At the ML-r²SCAN level, Nb₇HfK₈O₂₄ (space group R3m) shows a formation energy of -2.79 eV per atom.

At the ML-HSE06+SOC level, an InAlAs (In fraction 0.75)/In₀.₃₇₅Al₀.₄₃₇₅Ga₀.₁₈₇₅P heterostructure, (001) orientation, at the in-plane lattice constant of InP (remark: this method failed a lab check) shows a hole barrier from the first layer into the second of 0.38 eV.

At the ML-HSE06+SOC level, In0.875Al0.125P/Al0.8125Ga0.1875As0.625Sb0.375 on GaAs(001) (remark: this method failed a lab check) shows an electron barrier from the first layer into the second of 0.16 eV.

At the ML-GW (G0W0 from r2SCAN) level, TaAlSr₄O₈ (space group Cmmm) shows an estimated band gap of 5.81 eV.

According to ML-r²SCAN, Ru₂VTa (space group P4/mmm) has an estimated band gap of 0.00 eV.

According to ML-r2SCAN+rVV10 with HSE06 band edges, Pm-3m HfRu(110) on P63mc CdSe(10-10) (remark: this method failed a lab check) has an electron barrier of -0.18 eV.

At the ML-r2SCAN+U level, a neutral V(O) center in ReIrBa₂O₆ (space group Fm3̄m) (under oxygen-rich conditions) shows a formation energy of 4.24 eV.

According to ML-HSE, the (110) surface plane of Ca₃Sb₆Br₂F₂₆ (space group P4) (from the bulk band edges) has an ionization potential of 8.00 eV.